Surrogate-model predictions for real and hypothetical materials (not calculations)

We ran ML-r²SCAN on Ba/Eu site exchange in triclinic Ba2Eu13 in P-1 (charge: 0) and found that its energy required to interchange two atoms on nearby lattice sites is -0.04 eV.

When Ga/Hf site exchange in tetragonal HfGa in P4/mmm (charge: 0) is calculated with ML-r2SCAN+rVV10, the energy required to interchange two atoms on nearby lattice sites is 2.45 eV.